Compound, Symmetry, Case, Method, Surface energy σ [J/m²]
Mn3ZnS4, I-42m, (102) surface, ML-r2SCAN+rVV10, 0.74
Li2FeP4O12, Pc, (110)-oriented surface, ML-r2SCAN+U+rVV10, 0.70
CaAl4Pb5, P4/mmm, (115)-oriented surface, ML-DFT-r2SCAN, 0.38
silicon dicarbide (SiC2), P4_2/mmc, (104)-oriented surface, ML-DFT-r2SCAN, 1.10
Y2Co3Si, R-3m, (20-25) surface, ML-DFT-r2SCAN, 1.47
RbNiF6, R-3m, (10-11)-oriented surface, ML-DFT-r2SCAN, 0.17
UScRu4In2, P4/mmm, (100) surface, ML-DFT-PBEsol, 1.86
Ti4CrZn3, P4/mmm, (110)-oriented surface, ML-DFT-r2SCAN, 1.96
Ni2YO4, Fd-3m, (311) surface, ML-DFT-r2SCAN, 1.12
BaAu2Zn9, I41/amd, (101) surface, ML-DFT-r2SCAN, 0.98
Ni2Cu2Ga, C2/m, (100)-oriented surface, ML-DFT-r2SCAN, 1.76
ScRhFe, P-6m2, (10-12)-oriented surface, ML-DFT-r2SCAN, 1.80
CaAl2SnN4, Pmn2_1, (100)-oriented surface, ML-DFT-r2SCAN, 1.53
Y4As3, P2/m, (001)-oriented surface, ML-DFT-r2SCAN, 0.99
Mg2ZrTiN4, Pc, (010)-oriented surface, ML-DFT-r2SCAN, 1.61
Hf3Pt5, P4/mmm, (102)-oriented surface, ML-DFT-r2SCAN, 1.97
ZrTc2Te, I-4m2, (110)-oriented surface, ML-DFT-PBEsol, 1.27
La16TaZn8N3, C2/m, (31-1)-oriented surface, ML-r2SCAN+rVV10, 1.00
Cu2InTe2, P-3m1, (0001) surface, ML-r2SCAN+rVV10, 0.24
FrPt2B2, I4/mmm, (001)-oriented surface, ML-r2SCAN+rVV10, 0.44
Mg2TiSiN4, I-42m, (111)-oriented surface, ML-DFT-r2SCAN, 2.25
CaCu3Ru4O12, Im-3, (211) surface, ML-DFT-r2SCAN, 1.55
AgRhO2, P6_3/mmc, (0001)-oriented surface, ML-DFT-r2SCAN, 1.31
In31SnN32, Pm-3m, (110)-oriented surface, ML-DFT-r2SCAN, 1.12
Rb2ScPuSe4, P2/m, (10-2) surface, ML-r2SCAN+rVV10, 0.49
Sr2Mn3As2O2, P4/mmm, (110)-oriented surface, ML-DFT-r2SCAN, 1.01
SrPb3Lu8O16, Pmn2_1, (010)-oriented surface, ML-DFT-r2SCAN, 0.81
Rb2SrCdF6, Fm-3m, (110)-oriented surface, ML-DFT-r2SCAN, 0.47
La2CdO6, P42/mnm, (111) surface, ML-r2SCAN+U+rVV10, 0.76
BaAuGaSe3, P3, (0001)-oriented surface, ML-DFT-r2SCAN, 0.31
Pt3HfO8, P2/m, (10-3) surface, ML-DFT-r2SCAN, 1.37
Zr2TaSi2, P4/mbm, (211)-oriented surface, ML-DFT-r2SCAN, 2.29